* AgMnSe2 (10-10) surface [P-3m1, No. 164]: ML-r2SCAN surface energy 0.4 J/m²
* SrNaLa (10-13) surface [P6_3/mmc, No. 194]: ML-r2SCAN surface energy 0.5 J/m²
* BaAl4O7 [Pnma], (010) surface: ML-r2SCAN surface energy 1.4 J/m²
* Y3Cu3Al (100) surface [C2/m, No. 12]: ML-r2SCAN surface energy 1.2 J/m²